| crystal | functional | remark | hole barrier from the first layer into the second [eV] |
|---|---|---|---|
| In0.5Ga0.5As0.8125P0.1875/InAs0.25P0.75 on Al0.6875Ga0.3125Sb(001) | ML-HSE06 + SOC | this method failed a lab check | 0.29 |
| AlAs–Ga0.8125Al0.1875P heterointerface, (001) orientation, at the in-plane lattice constant of Ge | ML-HSE06 + SOC | this method failed a lab check | -0.21 |
| Ge0.25Si0.75–Si0.0625Ge0.84375Sn0.09375 heterointerface, (001) orientation, at the in-plane lattice constant of Ge | ML-HSE06 + SOC | this method failed a lab check | -0.55 |
| GaAs0.75P0.0625Sb0.1875–AlAs heterointerface, (001) orientation, at the in-plane lattice constant of InP | ML-HSE06 + SOC | this method failed a lab check | 0.70 |
| CdTe0.1875S0.8125–Al0.6875Ga0.3125As0.6875P0.3125 heterointerface, (001) orientation, at the in-plane lattice constant of ZnTe | ML-HSE06 + SOC | this method failed a lab check | -0.71 |
| Hg0.5Cd0.25Mg0.25Se–Ga0.1875Al0.8125Sb heterointerface, (001) orientation, at the in-plane lattice constant of ZnTe | ML-HSE06 + SOC | this method failed a lab check | -1.01 |
| Al0.1875Ga0.8125As0.0625Sb0.9375/In0.4375Al0.5625As0.1875Sb0.8125 on In0.75Al0.25As(001) | ML-HSE06 + SOC | this method failed a lab check | 0.12 |
| InAs0.5P0.5/In0.3125Al0.6875As on In0.5Ga0.5As(001) | ML-HSE06 + SOC | this method failed a lab check | 0.18 |
| AlSb0.875As0.125–Al0.1875In0.8125As heterointerface, (001) orientation, at the in-plane lattice constant of GaSb | ML-HSE06 + SOC | this method failed a lab check | 0.17 |
| Al0.8125Ga0.1875As0.9375P0.0625/GaAs on InP(001) | ML-HSE06 + SOC | this method failed a lab check | -0.48 |
| Ga0.125In0.875As–Cd0.125Mg0.875Se0.9375Te0.0625 heterointerface, (110) orientation, at the in-plane lattice constant of InP | ML-HSE06 + SOC | this method failed a lab check | 1.54 |
| Ge0.0625Si0.9375–GaSb0.875As0.125 heterointerface, (001) orientation, at the in-plane lattice constant of Si0.5Ge0.5 | ML-HSE06 + SOC | this method failed a lab check | -1.14 |
| Ga0.1875In0.8125As–In0.1875Al0.8125As0.125Sb0.875 heterointerface, (001) orientation, at the in-plane lattice constant of GaSb | ML-HSE06 + SOC | this method failed a lab check | -0.18 |
| In0.5Ga0.5As/In0.6875Al0.25Ga0.0625As on In0.5Ga0.5As(001) | ML-HSE06 + SOC | this method failed a lab check | 0.08 |
| In0.25Al0.5625Ga0.1875As–Al0.5Ga0.5As0.8125Sb0.1875 heterointerface, (001) orientation, at the in-plane lattice constant of GaSb | ML-HSE06 + SOC | this method failed a lab check | -0.22 |
| InP–Cd0.9375Mg0.0625S0.3125Se0.6875 heterointerface, (001) orientation, at the in-plane lattice constant of In0.4375Ga0.5625As | ML-HSE06 + SOC | this method failed a lab check | 0.47 |
| InAs–Al0.9375In0.0625Sb heterointerface, (001) orientation, at the in-plane lattice constant of InP | ML-HSE06 + SOC | this method failed a lab check | -0.38 |
| Si0.4375Ge0.5Sn0.0625–In0.375Ga0.625As0.4375P0.5625 heterointerface, (001) orientation, at the in-plane lattice constant of In0.125Al0.875As | ML-HSE06 + SOC | this method failed a lab check | 0.51 |
| CdTe/Hg0.375Cd0.625S0.3125Te0.6875 on CdTe(001) | ML-HSE06 + SOC | this method failed a lab check | -0.10 |
| CdTe0.125Se0.875–CdTe0.375S0.625 heterointerface, (001) orientation, at the in-plane lattice constant of ZnTe | ML-HSE06 + SOC | this method failed a lab check | -0.12 |
| AlAs0.1875P0.3125Sb0.5–Al0.4375In0.5625As heterointerface, (110) orientation, at the in-plane lattice constant of AlP0.3125Sb0.6875 | ML-HSE06 + SOC | this method failed a lab check | 0.16 |
| GaAs–Zn0.25Mg0.75S0.375Se0.625 heterointerface, (001) orientation, at the in-plane lattice constant of Zn0.875Cd0.125Se | ML-HSE06 + SOC | this method failed a lab check | 1.79 |
| AlAs–Hg0.375Zn0.0625Mg0.5625Se heterointerface, (110) orientation, at the in-plane lattice constant of GaAs | ML-HSE06 + SOC | this method failed a lab check | 0.35 |
| In0.4375Ga0.5625As0.625P0.375–In0.5Al0.5As0.8125P0.1875 heterointerface, (001) orientation, at the in-plane lattice constant of In0.9125Al0.0875As | ML-HSE06 + SOC | this method failed a lab check | 0.27 |